Machine-learned estimates follow: all values approximate what the named method would give, and none is a calculation or measurement. Some random noise has been added.

The surrogate r2SCAN prediction for the segregation energy (minimum dopant energy over interface sites minus its energy within the semiconductor) of Na at an interstitial site at the boundary between Si(001) and a film of amorphous Y2O3 (remark: an idealized interface; a learned potential made the glass) is -2.4 eV.
Evaluating the neutral-state binding energy for the nearest-neighbour pair of Cd at a site normally held by In and interstitial Na in In2O3 with surrogate HSE06 gives about 2.7 eV.
The surrogate HSE06 value of the binding energy of the added interstitial for the dopant-decorated vacancy SV in germanium with the Fe interstitial attached (remark: all defects neutral) is about 3.7 eV.
If surrogate r2SCAN is used for a film of AgMg(110) on bixbyite-type In2O3(110) with 7.6e14 atoms/cm² of Ti at the interface (remark: not checked against measurements), the resulting work of separation (relaxed separated slabs minus the joined interface, per unit area, with the impurity on its preferred side) is about 0.8 J/m2.
Applied to an overlayer of W(110) on B-ended aluminium diboride-type ScB2(11-21) with S at 0.42 monolayer coverage at the buried interface (remark: this method has passed no lab check, and failed one on pairs that react), surrogate r2SCAN+rVV10 gives the separation energy per unit area (after relaxation, impurity kept on the side that minimizes the energy) as 2.4 J/m2.
Entry for Li occupying one Si site and a single Sb atom replacing C in adjacent positions in the 4H-SiC lattice: surrogate HSE06 binding energy (separated minus paired, all defects neutral) = 5.4 eV.
The binding energy of the added interstitial obtained with surrogate HSE06 for silicon containing interstitial Na attached to a cluster of one Sn substituted next to a vacancy (remark: all defects neutral) is 1.7 eV.
The predicted bulk-to-interface transfer energy (dopant energy at the best interface site minus that in the semiconductor) for an extra Ru atom between lattice sites at the interface between WNi4 and Si(001) (remark: an idealized interface), using surrogate r2SCAN, is about -1.7 eV.
The entry for the Zr interstitial directly beside a single vanadium interstitial in HfSiO4 (I41/amd) records the surrogate HSE06 binding energy (separated minus paired, all defects neutral) as 0.85 eV.
Applied to one Sr atom in place of a host Ge atom and one Au atom in an interstitial position in adjacent positions in the Ge lattice, surrogate HSE06 gives the pair binding energy (energy of the isolated neutral defects minus that of the neutral pair) as 2.2 eV.
Checked the surrogate HSE06 defect-pair binding energy (all species neutral, positive for attraction) for the first-neighbour pair formed by the Br-on-O substitution and Pt at an interstitial site in TiO2 (I41/amd) and got -0.08 eV.
For the solute segregation energy (energy with the dopant at its preferred interface site less that with it in the semiconductor) of the N interstitial sitting between the RhSi (FeSi type) film and the Ge(110) surface (remark: an idealized interface), surrogate r2SCAN yields -1.25 eV.
Here the relaxed work of separation for the interface between Pd(001) and BaO-ended cubic perovskite-type BaTiO3(001) containing P at 0.90 monolayer coverage (remark: not checked against measurements) is given by surrogate r2SCAN as 0.7 J/m².
The table lists the surrogate HSE06 defect-defect binding energy for interstitial Fe in the first coordination shell of Al at an interstitial site in SiGe (remark: all defects neutral) as 1.7 eV.
With the surrogate r2SCAN functional, the relaxed separation work (lower of the values for leaving the impurity on the film or on the substrate) for Cr(110) bonded to LaOBr(001) (matlockite structure) with 9.7 atoms/nm² of Cl in between (remark: not checked against measurements) works out to 0.12 J/m2.
